Machine-learning estimates, not calculations

rhodium (001) on top of potassium magnesium fluoride (110) (cubic perovskite type) by ML-predicted r2SCAN+rVV10 (remark: this method failed a lab check: a work of adhesion's change between two substrates) → ideal work of separation (W_sep) 0.71 J m-2
magnesium (0001) on top of sodium fluoride (001) (rock salt type) by ML-predicted r2SCAN+rVV10 (remark: this method failed a lab check: a work of adhesion's change between two substrates) → ideal work of separation (W_sep) 0.25 J m-2
bismuth (0001) [R3̄m]/thallium bromide (110) [Pm3̄m] interface by ML-predicted r2SCAN+rVV10 (remark: this method failed a lab check: work of separation) → separation work 0.33 J m-2
Fd-3m PrPt2(111) on Pnnm CrB4(001) by ML-predicted r2SCAN+rVV10 → separation work 3.71 J m-2
LaRu₂ (111) [Fd3̄m]/PdCoO₂ (011̄2) [R3̄m] interface by ML-predicted r2SCAN+rVV10 → separation work 2.66 J m-2
Ir₃Si₄ (100) [Pnma]/zirconium triselenide (001) [P2₁/m] interface by ML-predicted r2SCAN+rVV10 (remark: this method failed a lab check: work of separation) → separation work 1.08 J m-2
V₃B₂ (110) [P4/mbm]/aluminum carbide (0001) [R3̄m] interface by ML-predicted r2SCAN+rVV10 (remark: this method failed a lab check: work of separation) → separation work 2.76 J m-2
dizirconium silicide (101) [I4/mcm]/scandium monosilicide (111) [Cmcm] interface by ML-predicted r2SCAN+rVV10 → separation work 3.29 J m-2
Hf₂Te (001) [C2/m]/hafnium disilicide (001) [Cmcm] interface by ML-predicted r2SCAN+rVV10 → separation work 2.16 J m-2
Ti₂GaC (0001) [P6₃/mmc]/RuAl₂ (001) [Fddd] interface by ML-predicted r2SCAN+rVV10 (remark: this method failed a lab check: work of separation) → separation work 4.31 J m-2
chromium (110) on top of lanthanum aluminate (112̄0) (rhombohedral perovskite type) by ML-predicted r2SCAN+rVV10 (remark: this method failed a lab check: a work of adhesion's change between two substrates) → ideal work of separation (W_sep) 1.89 J m-2
TmIn₃ (110) [Pm3̄m]/Ru₂B₃ (101̄1) [P6₃/mmc] interface by ML-predicted r2SCAN+rVV10 → separation work 2.9 J m-2